Approximate values from a learned model (not simulated directly):

InGaS2 [Pmn2_1], (010) slab by ML-r2SCAN+rVV10 -> ionization potential 6.2 eV
Ba2SrBeO4 [P2_1/c] by ML-r2SCAN+rVV10 -> bulk modulus 84 GPa
K2S11 [C2], substitutional chlorine impurity at the sulfur site (Cl_S) by ML-DD-RSH-CAM (remark: further charges may be stable) -> transition level above valence band (+1/0) 1.0 eV
TiRu on Ga2AsP(001) by ML-DFT-r2SCAN -> interface energy 1.1 J/m²
Rb5C3Se12 [Pc] by ML-DFT-r2SCAN -> hole mass 5 m_e
interface between La3Sn7 and SiGe (110) by ML-DFT-r2SCAN -> interface energy 0.4 J/m²
AlP (110)/Ca3WO6 (010) heterojunction by ML-r2SCAN+rVV10 with HSE06 band edges -> valence offset (film less substrate) 2.8 eV
SrCa(TeO4)2 [Pmmn], (011) surface by ML-DFT-r2SCAN -> ionization potential 6.9 eV
SrAuGaSi2 [I-4m2] by ML-DFT-r2SCAN -> plasma frequency 4.1 eV
rhombohedral Al2O3 (01-12) grown on Li2Te (111) by ML-r2SCAN+rVV10 (remark: this method failed a lab check) -> work of separation 0.8 J/m²
K2Co2PaO6 [Cm] by ML-r2SCAN+U -> hole mass 4 m_e
silver vanadium phosphorus oxide (Ag2VO2(PO4)) [P-1], substitutional tin impurity at the vanadium site (Sn_V), in the growth environment that most promotes this defect by ML-r2SCAN with HSE06 band edges (remark: further charges may be stable) -> formation energy with Fermi level in mid gap 1.9 eV
C9H6F2Cl2I4O2 [P-1] by ML-r2SCAN+rVV10 -> energy of formation -0.3 eV per atom
niobium oxide dibromide (NbOBr2) [C2], neutral bromine-site vacancy (V_Br), at the Br-rich extreme by ML-r2SCAN+rVV10 -> defect formation energy 3.0 eV
CuAlSe2 (110) grown on cubic HfO2 (111) by ML-r2SCAN+rVV10 (remark: this method failed a lab check) -> work of separation 1.0 J/m²
Ca3Mg2WSi2O12 [I41/acd], (112) surface by ML-DFT-r2SCAN -> surface energy 1.5 J/m²
Fe12U2P7 [P4_2/nnm], one uranium and one iron atom with their lattice sites swapped, charge: 0 by ML-DFT-r2SCAN -> energy to exchange two nearby atoms 2.5 eV
GaP/Al0.5Ga0.5As0.9375P0.0625 on GaP(001) by ML-HSE06 + spin-orbit coupling (remark: this method failed a lab check) -> electron barrier from the first layer into the second -0.3 eV
Co3Ni [C2/m] by ML-DFT-r2SCAN -> predicted band gap 0.0 eV
Bi2ZnO4 [P4/ncc], (112) slab by ML-DFT-r2SCAN -> surface energy 0.5 J/m²
GeMo2O6 [Pbcn] by ML-r2SCAN+U -> energy of formation -2.0 eV per atom
amorphous Ni35Nb33Si32 oxide by ML-r2SCAN with HSE06's shift (remark: a learned potential made the glass; this method failed a lab check) -> predicted Tauc gap 4.4 eV
Hf2Ga3C4 [P6_3/mmc], (0001) slab by an ML model of the study of adsorption in HSE06+D4 (starting from r2SCAN's structures) -> adsorption energy of Cl by HSE06+D4 -1.6 eV
Cu2MnF6 [C2/m] by ML-DFT-r2SCAN -> hole mass 6 m_e